Estimated by a model fitted to DFT

Q: What does ML-estimated r2SCAN give for Be migration by the interstitial mechanism in ZnSe [F-43m] (zinc-blende, charge +2)?
A: The long-range migration barrier is 0.64 eV.

Task: estimate the ML-HSE06 result for the Si_O–V_O complex carrying total charge +2 in Y2O3 (bixbyite).
Answer: migration barrier 2.11 eV